Estimated by a model fitted to DFT

Formula, Functional, Remark, Work of separation [J/m²]
IrO2 (110)/YNiSb (100) interface, surrogate r2SCAN+rVV10, this method failed a lab check: work of separation, 3
Mg(0001) on BaO-ended BaZrO3(001) (cubic perovskite structure), surrogate r2SCAN+rVV10, this method failed a lab check: a work of adhesion's change between two substrates, 0.6